Estimates, from a fitted model

Columns: ML-estimated thermal conductivity [W/(m K)]; ML-estimated highest optical phonon frequency [cm-1]; ML-estimated volume per atom V₀ [Å³ per atom]
EuSe$_2$TeZr, 1.0, 220, 27.4
Cu$_{0.55}$Ag$_{0.4}$In$_{0.96}$Al$_{0.04}$Te$_2$, 1.5, 240, 30.9
Ca$_{0.15}$La$_{0.85}$Pb$_6$BrO$_7$ (Cmcm), 0.9, 580, 20.8
MnZn5S6 (C2/m), 3.9, 350, 19.87
CaZn8P6, 3.0, 320, 18.38
Br$_6$I$_2$K$_4$Se, 0.43, 220, 35.6
Hf$_2$O$_{26}$Sr$_4$Zr$_9$, 1.8, 820, 13.10
ScTaBi2SeO6, 1.2, 720, 14.96
YC3N4, 7.9, 2300, 13.61
NiO$_2$ (nickel(IV) oxide), 61, 650, 9.76
Zr$_{0.9}$La$_{0.1}$O$_{1.926}$, 3.0, 750, 12.00
Ag2Ge13Te12Se3, 0.59, 210, 26.3
Mg$_2$P$_2$Yb, 4.1, 320, 21.3
Cd$_{0.45}$Zn$_{0.55}$Te, 2.7, 180, 30.3
Hg0.86Cd0.14Te, 0.8, 150, 33.6
CoHoO$_4$Sr, 2.9, 670, 12.56
As$_8$MgSiZn$_9$, 2.1, 370, 20.3
Al$_3$Cu$_4$GdO$_{10}$, 3.1, 760, 10.10
PtSbTm, 3.0, 170, 22.7
As$_4$Fe, 5.6, 340, 17.24
Cu$_{0.88}$Ag$_{0.075}$Rb$_{0.025}$InTe$_2$, 2.2, 180, 30.0
HfPbSe$_3$, 0.8, 210, 26.3
Ag$_9$O$_{13}$, 9, 600, 12.45
Bi$_5$Ca$_5$In$_4$, 11, 180, 30.0